Estimated by a model fitted to DFT

1. CaPtO₃(110) on top of NaBr(110): surrogate r2SCAN+rVV10 work of separation (WoS) 0.84 J m-2
2. Hf(0001) on top of Pt₃Si(101̄): surrogate r2SCAN+rVV10 work of separation (WoS) 5.09 J m-2
3. Er(0001) on top of MgI₂(0001): surrogate r2SCAN+rVV10 (remark: this method failed a lab check: work of separation) work of separation (WoS) 0.45 J m-2
4. WB(112) on top of LuS(100): surrogate r2SCAN+rVV10 work of separation (WoS) 2.36 J m-2
5. Mo(110) on top of Cs₂TeBr₆(111): surrogate r2SCAN+rVV10 (remark: this method failed a lab check: work of separation) work of separation (WoS) 1.34 J m-2
6. ZrO₂(210) (polar orthorhombic hafnia structure) covered by Zr(0001): surrogate r2SCAN+rVV10 (remark: this method failed a lab check: a work of adhesion's change between two substrates) interfacial cleavage energy 2.17 J m-2
7. ScGe₂(021) on top of Rb₂O(111): surrogate r2SCAN+rVV10 (remark: this method failed a lab check: work of separation) work of separation (WoS) 0.57 J m-2
8. ThN(100) on top of PtGeSe(010): surrogate r2SCAN+rVV10 (remark: this method failed a lab check: work of separation) work of separation (WoS) 2.14 J m-2
9. P-62m Pd2Si(0001) on P63/mmc Mg(0001): surrogate r2SCAN+rVV10 work of separation (WoS) 2.67 J m-2
10. Ti₃Se₄(101̄0) on top of Pd₂B(110): surrogate r2SCAN+rVV10 work of separation (WoS) 1.74 J m-2
11. Mo(110) on YTaO4(−111) (M′-fergusonite structure): surrogate r2SCAN+rVV10 (remark: this method failed a lab check: a work of adhesion's change between two substrates) interfacial cleavage energy 1.68 J m-2
12. Nb₅Si₃(100) on top of Nb₃Al₂C(100): surrogate r2SCAN+rVV10 work of separation (WoS) 3.92 J m-2
13. MgGa₂O₄(001) (spinel type) covered by Ce(001): surrogate r2SCAN+rVV10 (remark: this method failed a lab check: a work of adhesion's change between two substrates) interfacial cleavage energy 1.56 J m-2
14. La(001) on WC-ended W2C(110) (ζ-Fe2N structure): surrogate r2SCAN+rVV10 (remark: this method has passed no lab check, and failed one on pairs that react) interfacial cleavage energy 3.28 J m-2
15. Fm-3m NbC(100) on Pmmn Ag3Sn(100): surrogate r2SCAN+rVV10 work of separation (WoS) 1.28 J m-2
16. RuO₂(110) on top of CaCN₂(011̄2): surrogate r2SCAN+rVV10 (remark: this method failed a lab check: work of separation) work of separation (WoS) 0.99 J m-2
17. AlB2-type YSi₂(101̄0) on top of Ti(0001): surrogate r2SCAN+rVV10 work of separation (WoS) 3.84 J m-2